A fitted model's guesses for known or invented materials

| Compound | Symmetry | Case | Theory | Remark | Result |
|---|---|---|---|---|---|
| Au5ZnGa | P4/mmm | - | ML-DFT-r2SCAN | - | absorptive part of the interband relative permittivity at 0.75 eV 43.0 |
| AcGe2O5 | Pbam | - | ML-DFT-r2SCAN | - | conduction-band Fröhlich electron–phonon coupling constant 2.14 |
| Rb2In2La2P4O16(OH)2 | P-1 | - | ML-DFT-r2SCAN | - | predicted E_g^dir 5.10 eV |
| ScMg2Zn3 | P4/mmm | - | ML-DFT-r2SCAN | - | absorptive part of the interband relative permittivity at 1.5 eV 27.2 |
| Sr4B2O7 | P2_1/c | N-for-O substitution (NO), growth conditions giving the lowest defect formation energy | ML-r²SCAN with HSE06 band edges | further charges may be stable | formation energy (charge +1, Fermi level at VBM) 0.99 eV |
| ZrAl7Ag7Te14Se2 | I-42d | - | ML-r²SCAN+rVV10 and r²SCAN | - | maximum clamped-film piezoelectric constant e_31,f 0.149 C/m2 |
| ZnSn2In2 | C2/c | - | ML-DFT-r2SCAN | - | D(E_F) 0.420 per eV per atom |
| VAsO4 | Pna2_1 | - | ML-DFT-r2SCAN | - | bandgap (r2SCAN, SOC not included) 2.05 eV |
| orthorhombic YBO3(100) on cubic ZnAl2O4(110) | - | - | ML-r²SCAN+rVV10 with HSE06 band edges | - | CBO (YBO3 relative to ZnAl2O4) 0.73 eV |
| MnFeGa2 | Pmmn | - | ML-DFT-r2SCAN | - | density ρ 7.65 g/cc |
| Sc2Rh3Si | P6_3/mmc | - | ML-DFT-r2SCAN | - | smallest intraband plasma frequency 2.61 eV |
| PaSi2 | Cmmm | - | ML-DFT-r2SCAN | - | absorptive part of the interband relative permittivity at 1 eV 42.5 |
| TlAgHfCl6 | C2 | - | ML-r²SCAN+rVV10 | - | magnetization M 0.000 μB per atom |
| Mn2P2Se6 | R-3 | - | ML-r²SCAN+rVV10 and r²SCAN | - | E_b (electron polaron) 26 meV |
| Cs2CdBr4 | I4/mmm | - | ML-r²SCAN and r²SCAN+rVV10 | - | index of refraction (n) 1.76 |
| RhIn4 | Ccce | - | ML-DFT-r2SCAN | - | cohesive energy with SOC 3.07 eV/atom |
| Ba3Ca3Ti6Ag4BPt | P-3 | - | ML-DFT-r2SCAN | - | r.m.s. Fermi speed 1.94 ×10⁵ m/s |
| MoSi2O7 | P2/c | - | ML-r²SCAN+U | - | mean atomic volume 13.7 Å³ per atom |
| Mg13H15ClO2 | P-1 | - | ML-r²SCAN+rVV10 shifted to the HSE06 gap | - | index of refraction n for 589 nm light 2.22 |
| ScZr3Zn4 | P4/mmm | - | ML-DFT-r2SCAN | - | single-crystal elastic constant C33 136 GPa |
| Zr2Ni | I4/mcm | - | ML-DFT-r2SCAN | - | absorptive part of the interband relative permittivity at 1.5 eV 33.5 |
| K2Sc9Sn2H21Os3 | C2 | - | ML-DFT-r2SCAN | - | m_e* along c 1.85 m₀ |
| BaAuMg | P6_3/mmc | - | ML-DFT-r2SCAN | - | longitudinal elastic wave velocity (v_l) 2.65 km s⁻¹ |
| Ca2CoCrO6 | P21/c | - | ML-r²SCAN+U | - | elastic anisotropy index Aᵁ 0.103 |
| Bi3As2PAu3 | C2/m | - | ML-r²SCAN+rVV10 | - | density ρ 10.8 g/cc |
| LiAlGe | F-43m | - | ML-DFT-r2SCAN | - | maximum thickness-shear electromechanical coupling coefficient k² 2.7 % |
| monoclinic Sr2Ru3O10(10-1) covered by tetragonal Pd4S(100) | - | - | ML-r²SCAN+rVV10 | - | closest atomic contact across the interface 1.97 Å |
| film of cubic V3Ge(100) on tetragonal KN3(112) | - | - | ML-r²SCAN+rVV10 with HSE06 band edges | this method failed a lab check | φ_Bp 3.58 eV |
| Sr16Al4Sb3N3O13 | I4mm | N antisite on the O site (NO) | ML-DFT-HSE06 | further charges may be stable | (-/0) thermodynamic transition level below the conduction band edge 1.75 eV |
| kotoite-type Cd3(BO3)2 | - | - | ML-DFT-r2SCAN | - | bandgap (r2SCAN, SOC not included) 2.27 eV |
| Ba2YSbO6 | Fm-3m | - | ML-r²SCAN with spin–orbit coupling | - | conduction-band spin splitting 0.0 meV |
| Ho2ZrS5 | Pnma | - | ML-r²SCAN shifted to the HSE06 gap | 4f levels left out | predicted optical absorption onset relative to E_g 0.522 eV |